Values estimated by a neural network for real and hypothetical materials.

silicon aluminum magnesium oxide glass (Si0.64Al0.26Mg0.1O1.77) was studied in an ML model of a learned potential, where its mass density ρ_m equals 2.37 g/cc.
Within an ML model of a learned potential, SiTaON glass (29.3 at.% Si, 5.2 at.% Ta, 53.8 at.% O and 11.8 at.% N) is found to have a mass density ρ_m of 3.20 g/cc.
SiLaON glass (34.48 at.% Si, 0.7 at.% La, 54.45 at.% O and 10.37 at.% N) was studied in an ML model of a learned potential, where its mass density ρ_m equals 2.48 g/cc.
amorphous Si33Te67 was studied in an ML model of a learned potential, where its mass density ρ_m equals 4.24 g/cc.
Within an ML model of a learned potential, amorphous Sb13Ga19As41Te27 is found to have a mass density ρ_m of 5.27 g/cc.
amorphous Ti53Sb38Al9 oxide was studied in an ML model of a learned potential, where its mass density ρ_m equals 4.33 g/cc.
Within an ML model of a learned potential, amorphous Ga20Se80 is found to have a mass density ρ_m of 4.34 g/cc.
Within an ML model of a learned potential, SiAlYON glass (20 at.% Si, 12.6 at.% Al, 8.1 at.% Y, 35.6 at.% O and 23.7 at.% N) is found to have a mass density ρ_m of 3.41 g/cc.
SiTaON glass (30.7 at.% Si, 3.8 at.% Ta, 55.1 at.% O and 10.5 at.% N) was studied in an ML model of a learned potential, where its mass density ρ_m equals 2.97 g/cc.
Within an ML model of a learned potential, AlSiYON glass (16.6 at.% Al, 13.7 at.% Si, 11.2 at.% Y, 36.8 at.% O and 21.6 at.% N) is found to have a mass density ρ_m of 3.65 g/cc.
lanthanum aluminum silicon oxide glass (La0.45Al0.42Si0.13O1.565) was studied in an ML model of a learned potential, where its mass density ρ_m equals 4.58 g/cc.
SiTaLaON glass (15.9 at.% Si, 13.9 at.% Ta, 4.1 at.% La, 52.9 at.% O and 13.2 at.% N) was studied in an ML model of a learned potential, where its mass density ρ_m equals 5.20 g/cc.